Machine-learning estimates, not calculations

Within surrogate r2SCAN+rVV10, rhombohedral NaRhO2(10-14) covered by cubic GeTe(111) is found to have an ideal work of separation (W_sep) of 1.1 J m⁻². Within surrogate r2SCAN+rVV10, Pm-3m YZn(100) on I4/mcm Mo5Ge3(100) is found to have an ideal work of separation (W_sep) of 2.9 J m⁻². orthorhombic Ag2BaSnS4(010) covered by hexagonal Zr5Si3(0001) was studied in surrogate r2SCAN+rVV10 (remark: this method failed a lab check: work of separation), where its ideal work of separation (W_sep) equals 2.4 J m⁻². hexagonal Zr5Al3C(10-10) covered by orthorhombic HfSi2(021) was studied in surrogate r2SCAN+rVV10, where its ideal work of separation (W_sep) equals 3.2 J m⁻². Within surrogate r2SCAN+rVV10, I-4 Ti3Ge(110) on Im-3m Fe(110) is found to have an ideal work of separation (W_sep) of 4 J m⁻². Within surrogate r2SCAN+rVV10, cubic C(111) covered by tetragonal Cs2HgO2(101) is found to have an ideal work of separation (W_sep) of 0.4 J m⁻². Within surrogate r2SCAN+rVV10, monoclinic Gd3BiO3(100) covered by cubic BaSnO3(100) is found to have an ideal work of separation (W_sep) of 1.7 J m⁻². Within surrogate r2SCAN+rVV10, CuAu-type NbIr(101) covered by 3C-Ag(110) is found to have an ideal work of separation (W_sep) of 2.4 J m⁻². Cmcm NiB(010) on P4/nmm AcOBr(001) was studied in surrogate r2SCAN+rVV10 (remark: this method failed a lab check: work of separation), where its ideal work of separation (W_sep) equals 0.4 J m⁻². cubic SrPd2(110) covered by hexagonal NbB2(0001) was studied in surrogate r2SCAN+rVV10, where its ideal work of separation (W_sep) equals 3.5 J m⁻². tetragonal Si3Ge(110) [diamond structure (100)] covered by hexagonal MoSe2(0001) was studied in surrogate r2SCAN+rVV10, where its ideal work of separation (W_sep) equals 0.3 J m⁻². P63/mmc NbSe2(0001) on Fm-3m NbN(100) was studied in surrogate r2SCAN+rVV10, where its ideal work of separation (W_sep) equals 1.7 J m⁻². cubic YMg(111) covered by monoclinic MoO2(10-1) was studied in surrogate r2SCAN+rVV10, where its ideal work of separation (W_sep) equals 3.7 J m⁻². matlockite-type NdOCl(001) covered by cubic CsPbBr3(100) was studied in surrogate r2SCAN+rVV10, where its ideal work of separation (W_sep) equals 0.4 J m⁻². Ti(0001) on a brookite-type TiO2(001) substrate was studied in surrogate r2SCAN+rVV10 (remark: this method failed a lab check: a work of adhesion's change between two substrates), where its separation work equals 3.5 J m⁻². Os(0001) on a SrF2(111) substrate was studied in surrogate r2SCAN+rVV10 (remark: this method failed a lab check: a work of adhesion's change between two substrates), where its separation work equals 0.6 J m⁻².